Output of a DFT surrogate for materials that may not exist (not calculations)

formula & space group & theory & distance to the next conduction band of its spin [eV] \\
\hline
Mn2 O23 P5 U3 & P6₃, #173 & ML-r2SCAN+U & 0.0 \\
Cr3 Li1 Se5 & C2/m, #12 & ML-r2SCAN & 0.1 \\
Ca2 Co1 O6 Sb1 & P2₁/m, #11 & ML-r2SCAN+U & 0.0 \\
Ge1 Mn2 O6 & P-1, #2 & ML-r2SCAN+U & 0.2 \\
Mg1 Na2 Pu1 S4 & P2/m, #10 & ML-r2SCAN & 0.0 \\
Br8 Mn3 Na2 & R-3m, #166 & ML-r2SCAN+U+rVV10 & 0.0 \\
Mg6Co3RhO12 & P-1 & ML-r2SCAN+U & 0.1 \\
Rb3Mo2NCl10 & I4/mmm & ML-r2SCAN+rVV10 & 0.1 \\
Fe1 N1 O3 & P-42₁c, #114 & ML-r2SCAN+U & 0.0 \\
Br4 K2 Mn1 & P2₁/m, #11 & ML-r2SCAN+U+rVV10 & 0.4 \\
Br4 I2 Na2 Np1 & C2/m, #12 & ML-r2SCAN+rVV10 & 0.0 \\
C₆H₁₂BaMnO₁₂ & C2/c, #15 & ML-r2SCAN+U+rVV10 & 0.0 \\